Within ML-r²SCAN, W3Ni on amorphous Al2O3 with 2 O/nm² between them (remark: a learned potential made the glass) is found to have a rigid work of separation of 2.19 J/m2.

Within ML-r²SCAN, the interface between Ta3Ag and amorphous zirconia (remark: a learned potential made the glass) is found to have a rigid work of separation of 2.04 J/m2.

the interface between crystalline V3Al and amorphous zirconia, with 4.5 interfacial O atoms per nm² was studied in ML-r²SCAN (remark: a learned potential made the glass), where its rigid work of separation equals 3.19 J/m2.

Within ML-r²SCAN, the interface between GaPt and amorphous alumina, with 2 interfacial O atoms per nm² (remark: a learned potential made the glass) is found to have a rigid work of separation of 2.00 J/m2.

the interface between NbSi and amorphous hafnium silicate, with 7 interfacial O atoms per nm² was studied in ML-r²SCAN (remark: a learned potential made the glass), where its rigid work of separation equals 1.58 J/m2.

crystalline Zr3Ti on amorphous Al2O3 with 4.5 O/nm² between them was studied in ML-r²SCAN (remark: a learned potential made the glass), where its rigid work of separation equals 2.86 J/m2.

Within ML-r²SCAN, the interface between crystalline cobalt and amorphous hafnium oxide, with 4.5 interfacial O atoms per nm² (remark: a learned potential made the glass) is found to have a rigid work of separation of 2.30 J/m2.

Within ML-r²SCAN, AuCa on amorphous HfO2 (remark: a learned potential made the glass) is found to have a rigid work of separation of 2.30 J/m2.

Within ML-r²SCAN, the interface between largely disordered Ta3Os and amorphous hafnium oxide (remark: a learned potential made the glass) is found to have a rigid work of separation of 3.72 J/m2.

Within ML-r²SCAN, the interface between crystalline cobalt and amorphous hafnium oxide (remark: a learned potential made the glass) is found to have a rigid work of separation of 1.74 J/m2.

the interface between crystalline W3YN4 and amorphous hafnium silicate, with 4.5 interfacial O atoms per nm² was studied in ML-r²SCAN (remark: a learned potential made the glass), where its rigid work of separation equals 2.64 J/m2.

crystalline Hf3WN4 on amorphous Al2O3 was studied in ML-r²SCAN (remark: a learned potential made the glass), where its rigid work of separation equals 1.05 J/m2.

the interface between crystalline TiZrC2 and amorphous hafnium oxide was studied in ML-r²SCAN (remark: a learned potential made the glass), where its rigid work of separation equals 1.78 J/m2.

the interface between crystalline niobium carbide and amorphous hafnium silicate, with 4.5 interfacial O atoms per nm² was studied in ML-r²SCAN (remark: a learned potential made the glass), where its rigid work of separation equals 1.81 J/m2.

Within ML-r²SCAN, the interface between OsSr and amorphous alumina (remark: a learned potential made the glass) is found to have a rigid work of separation of 1.96 J/m2.

the interface between crystalline Ni3Pt and amorphous hafnium oxide was studied in ML-r²SCAN (remark: a learned potential made the glass), where its rigid work of separation equals 1.53 J/m2.

crystalline Zr3TaN4 on amorphous ZrO2 with 2 O/nm² between them was studied in ML-r²SCAN (remark: a learned potential made the glass), where its rigid work of separation equals 4.54 J/m2.

Within ML-r²SCAN, BaSi on amorphous HfO2 with 7 O/nm² between them (remark: a learned potential made the glass) is found to have a rigid work of separation of 2.75 J/m2.

the interface between GaMo and amorphous hafnium oxide was studied in ML-r²SCAN (remark: a learned potential made the glass), where its rigid work of separation equals 0.96 J/m2.

Al3Pb on amorphous HfO2 with 2 O/nm² between them was studied in ML-r²SCAN (remark: a learned potential made the glass), where its rigid work of separation equals 2.28 J/m2.

Within ML-r²SCAN, the interface between vanadium trialuminide and amorphous zirconia (remark: a learned potential made the glass) is found to have a rigid work of separation of 1.94 J/m2.

Within ML-r²SCAN, the interface between Mn3Hf and amorphous alumina (remark: a learned potential made the glass) is found to have a rigid work of separation of 3.03 J/m2.

the interface between IrTc and amorphous hafnium silicate was studied in ML-r²SCAN (remark: a learned potential made the glass), where its rigid work of separation equals 1.33 J/m2.

the interface between LaV and amorphous alumina was studied in ML-r²SCAN (remark: a learned potential made the glass), where its rigid work of separation equals 2.90 J/m2.

the interface between V3Bi and amorphous hafnium silicate, with 2 interfacial O atoms per nm² was studied in ML-r²SCAN (remark: a learned potential made the glass), where its rigid work of separation equals 0.82 J/m2.

crystalline TiYC2 on amorphous Al2O3 was studied in ML-r²SCAN (remark: a learned potential made the glass), where its rigid work of separation equals 3.46 J/m2.

the interface between crystalline CrNb and amorphous silica was studied in ML-r²SCAN (remark: a learned potential made the glass), where its rigid work of separation equals 2.45 J/m2.

Within ML-r²SCAN, the interface between largely disordered lanthanum and amorphous zirconia (remark: a learned potential made the glass) is found to have a rigid work of separation of 4.24 J/m2.

Within ML-r²SCAN, the interface between CaAl and amorphous hafnium oxide (remark: a learned potential made the glass) is found to have a rigid work of separation of 2.60 J/m2.

the interface between SbBa and amorphous hafnium oxide was studied in ML-r²SCAN (remark: a learned potential made the glass), where its rigid work of separation equals 1.72 J/m2.

the interface between crystalline Hf3MoC4 and amorphous silica was studied in ML-r²SCAN (remark: a learned potential made the glass), where its rigid work of separation equals 1.07 J/m2.

the interface between crystalline V3Ag and amorphous zirconia, with 7 interfacial O atoms per nm² was studied in ML-r²SCAN (remark: a learned potential made the glass), where its rigid work of separation equals 2.77 J/m2.